Estimated by a model fitted to DFT

formula, functional, work of interfacial separation [J m-2]
Cu6Sn5(001) on top of CuMnAs(100), ML-predicted r2SCAN+rVV10, 1.95
AgTcO4(001) on top of K2PtS2(001), ML-predicted r2SCAN+rVV10, 0.53